Values estimated by a neural network for real and hypothetical materials (not first-principles results)

At the ML-r2SCAN, quasi-harmonic to first order level, FeRh8 in I4/mmm, No. 139 shows a r²SCAN orientation-averaged coefficient of linear thermal expansion at room temperature of 9.0 ×10⁻⁶ K⁻¹.
According to ML-r2SCAN, SbAsRh2S4O4 in Ama2, No. 40 has an average linear thermal expansivity at room temperature of 7.1 ×10⁻⁶ K⁻¹.
At the ML-r2SCAN level, TaPd3 in I4/mmm, No. 139 shows an average linear thermal expansivity at room temperature of 9.2 ×10⁻⁶ K⁻¹.
According to ML-r2SCAN, Mn5Sb4 in I4/m has an average linear thermal expansivity at room temperature of 17.2 ×10⁻⁶ K⁻¹.
At the ML-r2SCAN level, Na4La8Ga9Ge3 in Pnma, No. 62 shows an average linear thermal expansivity at room temperature of 15.7 ×10⁻⁶ K⁻¹.
At the ML-r2SCAN, quasi-harmonic to first order level, La4Ni8Os3Rh in Cccm, No. 66 shows a r²SCAN orientation-averaged coefficient of linear thermal expansion at room temperature of 9.3 ×10⁻⁶ K⁻¹.
According to ML-r2SCAN, quasi-harmonic to first order, MgNbIrZn in F-43m, No. 216 has a r²SCAN orientation-averaged coefficient of linear thermal expansion at room temperature of 9.1 ×10⁻⁶ K⁻¹.
According to ML-r2SCAN, ordered Zr0.75Ti0.25 in Fm-3m, No. 225 has an average linear thermal expansivity at room temperature of 8.2 ×10⁻⁶ K⁻¹.
At the ML-r2SCAN level, Fe2AlBe2 in Cmmm, No. 65 shows an average linear thermal expansivity at room temperature of 10.8 ×10⁻⁶ K⁻¹.
According to ML-r2SCAN, Gd4Si3O12 in I-43d has an average linear thermal expansivity at room temperature of 4.9 ×10⁻⁶ K⁻¹.
According to ML-r2SCAN, quasi-harmonic to first order, BaMgC in Pmmn has a r²SCAN orientation-averaged coefficient of linear thermal expansion at room temperature of 17.1 ×10⁻⁶ K⁻¹.
At the ML-r2SCAN, quasi-harmonic to first order level, In4Co7Ge6 in C222, No. 21 shows a r²SCAN orientation-averaged coefficient of linear thermal expansion at room temperature of 13.7 ×10⁻⁶ K⁻¹.